Ba1 Mg3 Pd6 Si3 (space group R3m) / ML-r2SCAN meta-GGA / electron-phonon resistivity at 300 K: 22.4 uOhm cm